Neither calculated nor measured, every value below is a machine-learned model's estimate of what the named method would find. Some random noise has been added.

Going by ML-r2SCAN meta-GGA, the segregation energy (energy change on moving the dopant from inside the semiconductor to its most stable interface site) for an interstitial carbon atom placed at the ZrGe2-on-Si (001) interface (remark: an idealized interface) should be -1.44 eV.
Checked the ML-r2SCAN meta-GGA interface segregation energy for an extra manganese atom between lattice sites at the boundary between Si3Ge (001) and a film of a-Al2O3 (remark: an idealized interface; a learned potential made the glass) and got 0.1 eV.
For a system consisting of tin substituting for Si at the Si (001) face beneath a layer of Re (remark: an idealized interface), the ML-r2SCAN meta-GGA best-site segregation energy is about -0.4 eV.
The ML-r2SCAN meta-GGA value of the interfacial segregation energy for a single sulfur atom replacing Si at the junction of ScP (relaxed from COD 2310238) and Si (001) (remark: an idealized interface) is -1.6 eV.
The short answer is that the ML-r2SCAN meta-GGA interfacial dopant segregation energy for the hafnium interstitial at the Ge (001) face beneath a layer of Pt3Si (remark: an idealized interface) is about -2.58 eV.
Density functional theory with ML-r2SCAN meta-GGA puts the bulk-to-interface segregation energy for one boron atom in place of a host Si atom located at the Si (110)/VN boundary (remark: an idealized interface) at about -0.9 eV.
ML-r2SCAN meta-GGA puts the best-site segregation energy (interface minus semiconductor interior) for one arsenic atom in place of a host Ge atom placed at the Ru-on-Ge (111) interface (remark: an idealized interface) at about -1.4 eV.
Next is Cu3Se2 on Si (001) with the chromium interstitial at the interface (remark: an idealized interface), where ML-r2SCAN meta-GGA puts the segregation energy (best interface site versus semiconductor bulk, negative values favour pile-up) at about -0.50 eV.
